Rough figures, taken from calculations and perturbed at random

* α-Al2O3, Si on the Al site paired with Ti replacing an Al atom: approximate HSE06 binding energy (positive if they attract) (Si_Al(+1) + Ti_Al(0) → Si_Al–Ti_Al(+1)) -0.03 eV
* zinc-blende ZnS (F-43m), empty Zn lattice site as a nearest neighbour of the S vacancy: approximate HSE06 defect-pair binding energy for v_S(+2) + v_Zn(-2) → v_S–v_Zn(0) 2.44 eV
* quartz-type GeO2, P substituting for Ge paired with a Ge vacancy: approximate HSE06 (remark: the host may rearrange around P_Ge–v_Ge(0); P_Ge–v_Ge can rearrange into a lower defect; v_Ge can rearrange into a lower defect) binding energy (positive if they attract) (between neutral defects) 3.26 eV
* cuprite (Cu2O), single Cl atom replacing O and an empty O lattice site side by side: approximate HSE06 transition level above valence band (0/-1) 1.93 eV
* BAs (F-43m), interstitial fluorine diffusion, zinc-blende, charge +1: approximate r2SCAN (remark: At the lowest form or the saddle a carrier is only weakly bound, and spreads over much of the supercell; The program warned of excitonic_instability at the lowest form or on the highest hop, so an electronic state may not be the lowest) hopping barrier for long-range diffusion (in all three dimensions) 1.86 eV
* wurtzite GaN, C_Ga-V_Ga pair: approximate HSE06 association energy for C_Ga(+1) + v_Ga(+1) → C_Ga–v_Ga(+2) 0.59 eV
* ZnTe, interstitially diffusing Ti in charge state +2, zinc-blende, unpaired electrons: 2: approximate r2SCAN long-range migration barrier (in all three dimensions) 1.25 eV
* A-La2O3, Zr on La's site next to a vacancy of La: approximate HSE06 (remark: the host may rearrange around Zr_La–v_La(0)) transition level above valence band (0/-2) 1.6 eV
* β-Ga2O3 (C2/m), Ge substituting for Ga paired with S at an O site: approximate HSE06 complex binding energy, Ge_Ga(+1) + S_O(+2) → Ge_Ga–S_O(+3) -0.48 eV
* c-In2O3, complex of a F_O substitution and a Ge_In substitution: approximate HSE06 equilibrium binding energy at the host's own trapped hole's level 0.12 eV
* diamond, N_C-O_C pair: approximate HSE06 binding energy (positive if they attract) (N_C(0) + O_C(-1) → N_C–O_C(-1)) 3.91 eV
* polar orthorhombic HfO2, nearest-neighbor pair of Ti at a Hf site and a Sr atom occupying a Hf site: approximate HSE06 (remark: the host may rearrange around Sr_Hf–Ti_Hf(+2); the host may rearrange around Sr_Hf(+2); the host may rearrange around Ti_Hf(+2)) binding energy when E_F lies at the host's own trapped hole's level 0 eV